| Crystal | Space group | Case | Method | E<sub>f</sub> [eV] |
|---|---|---|---|---|
| Zr3TiN4 | R-3m | neutral N vacancy, N-rich | ML-r²SCAN | 3.27 |
| Ge<sub>8</sub>BiAs<sub>7</sub> | F-43m | V<sub>Bi</sub> (q = 0), Bi-rich conditions | ML-r²SCAN | 1.09 |